Machine-learning estimates, not calculations

## w-AlN, Ga_Al–Ba_Al
estimated HSE06 results
binding energy (positive if they attract) (Ba_Al(-1) + Ga_Al(0) → Ba_Al–Ga_Al(-1)): 0.01 eV

## fluorite-type CaF2, diffusion of interstitial Ta, doubly positive
estimated r2SCAN results
migration barrier: 2.16 eV

## zinc-blende SiGe (space group F-43m), Ga on Si's site next to S on Ge's site, an ordered alloy
ML-estimated HSE06 results
binding energy (positive if they attract) (Ga_Si(-1) + S_Ge(+1) → Ga_Si–S_Ge(0)): 0.86 eV

## zinc-blende InP (space group #216), Ti_In–Ga_P
surrogate HSE06 results
binding energy (positive if they attract) (Ga_P(-1) + Ti_In(0) → Ga_P–Ti_In(-1)): 1 eV

## rutile SnO2 (space group #136), N_i–Zr_Sn
ML-estimated HSE06 results
binding energy (positive if they attract) (Zr_Sn(0) + N_i(+2) → Zr_Sn–N_i(+2)): 0.46 eV

## alpha-Al2O3 (space group #167), Cl_i–P_Al
ML-HSE06 results
binding energy (positive if they attract) (between neutral defects): 1.94 eV

## sinoite (Si2N2O), Sr_Si–Be_Si
surrogate HSE06 results
remark: shallow levels aren't counted
transition level below conduction band (+1/0): 5.9 eV

## ZnGaInO4 (space group #10), Zr_Ga–S_O, chemically ordered alloy
ML-estimated HSE06 results
remark: shallow levels aren't counted
transition level above valence band (+5/+3): 0.28 eV